{"formula": "CdPt2Th(1 0 0)", "sg": "Fm-3m", "xc": "an ML model of the study of adsorption in HSE06+D4 (starting from r2SCAN's structures)", "ΔE_ads(CO) at the HSE06-D4 level [eV]": -1.26}
{"formula": "Zn2PdMn(0 0 1)", "sg": "Pmmn", "xc": "ML-BEEF-vdW, on RPBE's structures", "N adsorption energy (BEEF-vdW) [eV]": 0.27}
{"formula": "Zr3CaSr2O9(1 1 0)", "sg": "P4/mmm", "xc": "an ML model of the study of adsorption in HSE06 (starting from r2SCAN's structures)", "H adsorption energy (HSE06) [eV]": 0.62}
{"formula": "NiCu4S4(0 0 1)", "sg": "I-42m", "xc": "an ML model of the study of adsorption in HSE06+D4 (starting from r2SCAN's structures)", "adsorption energy ΔE_Cl calculated with HSE06+D4 [eV]": 0.23}
{"formula": "Ag2ZnIn", "sg": "Fm-3m", "case": "(110) surface", "xc": "ML-RPBE", "E_ads(H) from RPBE [eV]": 0.36}
{"formula": "Ni5Co8(11-20)", "sg": "R-3m", "xc": "ML-BEEF-vdW, on RPBE's structures", "S adsorption energy (BEEF-vdW) [eV]": -2.07}
{"formula": "InBi3O6(1 3 0)", "sg": "Cmc2_1", "xc": "an ML model of the study of adsorption in HSE06+D4 (starting from r2SCAN+rVV10's structures)", "adsorption energy ΔE_S calculated with HSE06+D4 [eV]": 0.50}
{"formula": "CrAuTe2(1 1 0)", "sg": "Pmc2_1", "xc": "ML-r2SCAN meta-GGA", "ΔE_ads(H2O) at the r²SCAN level [eV]": -0.49}